Estimates, from a fitted model

# ML-estimated formation energy [eV/atom]; ML-estimated thermal conductivity [W/(m K)]; ML-estimated Debye temperature [K]; ML-estimated bulk modulus [gigapascals]
cubic NaRb2CeCl6 [Fm-3m] -2.44, 0.8, 194, 21
TiRb2I6 -1.26, 0.45, 109, 12
rhombohedral Pt4Gd3 [R-3] -1.15, 7.0, 199, 130
BiF8Hg5 -1.61, 0.62, 158, 43
Ir3Ca2BaO9 -1.91, 2.7, 369, 160
PdAl3 -0.52, 43, 435, 120
SrZr 0.07, 14, 183, 28
RuRb2F6 -2.56, 1.3, 221, 24
SbClOF8 -1.51, 1.0, 171, 11
SrH2TeO5 -1.75, 2.0, 367, 65
CuAg3Se2 -0.17, 0.28, 162, 62
Rb0.018Li0.102CoO2 [R-3m] -1.15, 6.5, 414, 90
Os0.76Cr0.24O2 -1.30, 13, 479, 260
GdPd5 -0.50, 33, 271, 150
cubic FeTm25O39 [I23] -3.84, 5.8, 404, 150
Ag2Sb 0.01, 25, 186, 73
F12I3K5O6Pd2 -1.82, 0.79, 207, 23
CsNaO -1.33, 1.2, 197, 29
MnKBr3 -1.57, 0.8, 154, 17
Mn3Au -0.11, 17, 294, 90
PtI2 -0.16, 2.5, 120, 22
GaNbIr2 -0.55, 13, 280, 250
W5Ni3O13 -1.77, 6.1, 364, 180
Nd4Se3Br6 -2.22, 0.78, 183, 36